{"compound": "In2S5Sb6", "space_group": "Pbam", "method": "ML-r2SCAN+rVV10", "hole mass [m_e]": 0.65}
{"compound": "As2In2Sr", "space_group": "P63/mmc", "method": "ML-DFT-r2SCAN", "hole mass [m_e]": 0.155}
{"compound": "Cs16Tc8Br5Cl35O8", "space_group": "P-1", "method": "ML-r2SCAN+rVV10", "hole mass [m_e]": 22.0}
{"compound": "RbCuThTe3", "space_group": "Cmcm", "method": "ML-r2SCAN+rVV10", "hole mass [m_e]": 0.83}
{"compound": "Ca2La2Sc4ZnO12", "space_group": "P1", "method": "ML-r2SCAN+U", "hole mass [m_e]": 2.89}
{"compound": "AlBaFS2", "space_group": "P4/mmm", "method": "ML-DFT-r2SCAN", "hole mass [m_e]": 0.70}
{"compound": "MnNp2Se6Tl2", "space_group": "C2/m", "method": "ML-r2SCAN+rVV10", "hole mass [m_e]": 1.75}
{"compound": "MoO(OH)", "space_group": "P21/m", "method": "ML-r2SCAN+U", "hole mass [m_e]": 3.02}
{"compound": "H2O5V2", "space_group": "C2/m", "method": "ML-r2SCAN+U", "hole mass [m_e]": 3.8}
{"compound": "C7H5CuI3O2", "space_group": "Pnma", "method": "ML-r2SCAN+rVV10", "hole mass [m_e]": 4.8}
{"compound": "C2I2PtRb4", "space_group": "C2/m", "system": "carriers: both", "method": "ML-HSE06 with spin-orbit coupling where it matters, averaged at 300 K", "mean hole mass in HSE06 [mₑ]": 1.57}
{"compound": "CsCuO6Os", "space_group": "P312", "method": "ML-r2SCAN+U", "hole mass [m_e]": 5.7}
{"compound": "BiRhTe", "space_group": "P213", "method": "ML-DFT-r2SCAN", "hole mass [m_e]": 0.282}
{"compound": "Br5Ca4Sb", "space_group": "I41/amd", "method": "ML-r2SCAN+rVV10", "hole mass [m_e]": 0.63}
{"compound": "Ru5Sb5Ta3", "space_group": "C2", "method": "ML-DFT-r2SCAN", "hole mass [m_e]": 1.35}
{"compound": "FeLaO13Sr4Te2", "space_group": "C2/m", "method": "ML-DFT-r2SCAN", "hole mass [m_e]": 2.51}
{"compound": "LiCrPO4", "space_group": "P21/m", "method": "ML-r2SCAN+U", "hole mass [m_e]": 12.2}
{"compound": "KO16RbS4Sc2", "space_group": "P-1", "method": "ML-DFT-r2SCAN", "hole mass [m_e]": 17.0}
{"compound": "Cs2Cl3O8(ClO3)", "space_group": "P63", "method": "ML-DFT-r2SCAN", "hole mass [m_e]": 21.4}
{"compound": "CsF14RbSc4", "space_group": "C2/c", "method": "ML-DFT-r2SCAN", "hole mass [m_e]": 21.6}
{"compound": "Ba4N2S", "space_group": "Cmcm", "method": "ML-HSE06 with spin-orbit coupling where it matters, averaged at 300 K, over all directions", "mean hole mass in HSE06 [mₑ]": 1.09}
{"compound": "CsO6PaW", "space_group": "I-4m2", "method": "ML-DFT-r2SCAN", "hole mass [m_e]": 2.47}
{"compound": "Cr2LiO8Y", "space_group": "I-4m2", "method": "ML-DFT-r2SCAN", "hole mass [m_e]": 4.6}
{"compound": "barium hexafluorozirconate (BaZrF6)", "space_group": "P-4m2", "method": "ML-DFT-r2SCAN", "hole mass [m_e]": 8.5}
{"compound": "Pr3UO6Br3", "space_group": "P63/m", "method": "ML-DFT-r2SCAN", "hole mass [m_e]": 1.45}
{"compound": "AuInSe3", "space_group": "P61", "method": "ML-r2SCAN+rVV10, averaged at 300 K", "mean hole mass [mₑ]": 1.64}
{"compound": "Br25Cu2Mg3Tl5V3", "space_group": "C2/m", "method": "ML-r2SCAN+U+rVV10", "hole mass [m_e]": 3.07}
{"compound": "B3O2S4Tm", "space_group": "P21/c", "method": "ML-r2SCAN+rVV10", "hole mass [m_e]": 1.25}
{"compound": "ordered Mg0.8Zn0.2S", "space_group": "P1", "method": "ML-r2SCAN+rVV10, averaged at 300 K", "mean hole mass [mₑ]": 1.72}
{"compound": "Cl6Cs2I6Li4Pd3", "space_group": "Pmm2", "method": "ML-r2SCAN+rVV10", "hole mass [m_e]": 1.36}
{"compound": "Ba3CaMo2O9", "space_group": "C2", "method": "ML-r2SCAN+U", "hole mass [m_e]": 4.4}
{"compound": "N3PaSr2", "space_group": "C2/m", "method": "ML-r2SCAN+rVV10", "hole mass [m_e]": 1.31}